Machine-learning estimates, not calculations

crystal, theory, remark, interfacial work of separation [J/m²]
Al3Sc(111) on SnO2(101) (rutile structure), ML-r²SCAN+rVV10, this method failed a lab check: a work of adhesion's change between two substrates, 3.71
film of Hf (0001) on ScB2 (10−11) (aluminium diboride structure), ML-r²SCAN+rVV10, "this method has passed no lab check, and failed one on pairs that react", 3.4